{"compound": "Cs2H3IrC5", "space_group": "P-3m1, No. 164", "method": "ML-r2SCAN", "clamped-ion dielectric permittivity ε(∞)": 4.02}
{"compound": "PdGeSe3", "space_group": "C2/m", "method": "ML-r2SCAN and r2SCAN+rVV10", "clamped-ion dielectric permittivity ε(∞)": 8.8}
{"compound": "Hg2Mg2GdGe4BO15", "space_group": "P-1, No. 2", "method": "ML-r2SCAN", "r2SCAN electronic dielectric constant": 3.67}
{"compound": "Gd2H2I3Br", "space_group": "P3m1, No. 156", "method": "ML-r2SCAN", "r2SCAN electronic dielectric constant": 4.85}
{"compound": "Mg6TaNbSe8", "space_group": "F-43m", "method": "ML-HSE06", "clamped-ion dielectric permittivity ε(∞)": 6.16}
{"compound": "ordered Cs1.5Rb1.5Si2Sb", "space_group": "P2/c, No. 13", "method": "ML-r2SCAN", "r2SCAN electronic dielectric constant": 5.99}
{"compound": "FeSbH2O2", "space_group": "P-1, No. 2", "method": "ML-r2SCAN", "r2SCAN electronic dielectric constant": 5.69}
{"compound": "Tl3RbBr6", "space_group": "P21/c, No. 14", "method": "ML-r2SCAN and r2SCAN+rVV10", "clamped-ion dielectric permittivity ε(∞)": 4.16}
{"compound": "ThBaRb2Se4", "space_group": "P2/m, No. 10", "method": "ML-HSE06", "clamped-ion dielectric permittivity ε(∞)": 4.49}
{"compound": "WTiCdO6", "space_group": "P-31c, No. 163", "method": "ML-HSE06", "clamped-ion dielectric permittivity ε(∞)": 4.73}
{"compound": "Mg2Cu3SbPb4O12", "space_group": "P1, No. 1", "method": "ML-r2SCAN+U and HSE06", "clamped-ion dielectric permittivity ε(∞)": 5.40}
{"compound": "Sr4NH5", "space_group": "Immm, No. 71", "method": "ML-HSE06", "clamped-ion dielectric permittivity ε(∞)": 3.99}
{"compound": "In13GdSe21", "space_group": "R3, No. 146", "method": "ML-r2SCAN and r2SCAN+rVV10", "clamped-ion dielectric permittivity ε(∞)": 9.0}
{"compound": "In10Cd4CuGa5Li4S24", "space_group": "P1, No. 1", "method": "ML-r2SCAN", "r2SCAN electronic dielectric constant": 6.07}
{"compound": "Ag2GeS3", "space_group": "Cc, No. 9", "method": "ML-HSE06", "clamped-ion dielectric permittivity ε(∞)": 6.42}
{"compound": "Ni2BO3F", "space_group": "P1, No. 1", "method": "ML-PBEsol", "clamped-ion dielectric permittivity ε(∞)": 3.96}